ML estimates for possibly hypothetical materials (not calculations):

CaNaRbI3Cl [Pnma, #62] | ML-r2SCAN | bulk modulus: 15.0 GPa
Cd3PdB6O13 [Cm, #8] | ML-r2SCAN+U | bulk modulus: 139 GPa
Ru5Ta6Zn [Amm2, #38] | ML-r2SCAN | bulk modulus: 252 GPa
Fe6GaMgGe [P-62m, #189] | ML-r2SCAN | bulk modulus: 125 GPa
Nb6NiPt [P-31m] | ML-r2SCAN | bulk modulus: 203 GPa
Tl3Dy5Sm6Ca2 [P-4m2, #115] | ML-r2SCAN | bulk modulus: 42.9 GPa
TaSc2Li5Sb16O32 [C222, #21] | ML-r2SCAN+rVV10 | bulk modulus: 44.8 GPa
Au2Pd2Sn2Zn5Ca4 [I4mm, #107] | ML-r2SCAN | bulk modulus: 66 GPa
Y6Co9Ge4As8Pd3 [P-4m2, #115] | ML-r2SCAN | bulk modulus: 130 GPa
YHf3V2Ni2Ge5 [P63/mcm] | ML-r2SCAN | bulk modulus: 140 GPa
ordered Hf0.5Ti0.5Ir3 [Fm-3m, #225] | ML-r2SCAN | bulk modulus: 310 GPa
K3NaTa2O8 [C2/c] | ML-r2SCAN | bulk modulus: 34.1 GPa